{"compound": "NP7", "space_group": "P1", "method": "ML-DFT-HSE06", "predicted band gap E_g [eV]": 1.46}
{"compound": "CaHg2Cl6", "space_group": "P4_2/mnm, No. 136", "method": "ML-DFT-HSE06", "predicted band gap E_g [eV]": 3.19}